Learned estimates of DFT results (not calculations).

1. VTa6Au3O19 [P6_3/m]: ML-r2SCAN+rVV10 bulk elastic modulus 190 GPa
2. BT2 [Cmcm]: ML-r2SCAN meta-GGA ε∞ 4.93
3. interface of Cd0.4375Hg0.5625Te with gallium antimonide, pseudomorphic on CdTe(001): ML-HSE06 + SOC (remark: this method failed a lab check) electron barrier from the first layer into the second layer 0.21 eV
4. gallium nitride–a-Ti0.7Nd0.3O1.85 interface: ML-r2SCAN with hybrid band edges (remark: a learned potential made the glass; this method failed a lab check; 4f levels left out) conduction band offset (barrier for electrons) 0.92 eV
5. MgBeTi2V2O8 [P21]: ML-r2SCAN meta-GGA (remark: without LO-TO splitting) highest optical phonon frequency at Γ 765 1/cm
6. interface of Ga0.0625In0.9375P with CdSe0.4375S0.5625, pseudomorphic on InAs(001): ML-HSE06 + SOC (remark: this method failed a lab check) electron barrier from the first layer into the second layer -0.09 eV
7. PdVTe4 [Cm], (001) surface: ML-r2SCAN+rVV10 vacuum work function 4.97 eV
8. amorphous Al92Ni8 oxide: ML-r2SCAN+rVV10 (remark: a learned potential made the glass) ΔE_form -3.14 eV/atom